A fitted model's guesses.

When Li2MnSiS4 (I-42m) is calculated with ML-r2SCAN and PBEsol+U, the εs is 7.5.
When Ni4Fe7 (#2) is calculated with ML-r²SCAN, the K0 is 185 GPa.